Approximate values from a learned model for possibly hypothetical materials (not calculations).

crystal, space group, functional, density [g/cm³]
Ba2InMoO6, P-1, ML-r2SCAN+U, 6.8
cubic Zn₆FeRu₅, #221, ML-r²SCAN, 10
monoclinic KLaCaTeO₆, #11, ML-HSEsol, 5.2
cubic MnRuIrSn, #216, ML-r²SCAN, 13
monoclinic CsLiBaCl₄, #11, ML-r2SCAN+rVV10, 3.4
monoclinic Ag₅Zn₃, #12, ML-r²SCAN, 10
tetragonal Ge₃Te₅, #139, ML-r2SCAN+rVV10, 6.2
tetragonal RhAl₃, #121, ML-r²SCAN, 5.0
TiNi3B2Te2S5, P-1, ML-r²SCAN, 4.5
tetragonal Ca₃Sc₂O₆, #139, ML-r2SCAN+rVV10, 3.5
tetragonal Ca₂YCu₃O₆, #123, ML-r²SCAN, 5.1
trigonal Nb₂In₂C, #164, ML-r2SCAN+rVV10, 8.1